Machine-learning estimates, not calculations

ML-predicted HSE06 gives a complex of a single Fe interstitial and O at an interstitial site at nearest-neighbour separation in 4H-SiC [P63mc] a binding energy of the complex formed via Fe_i(+1) + O_i(0) → Fe_i–O_i(+1) of 1.02 eV.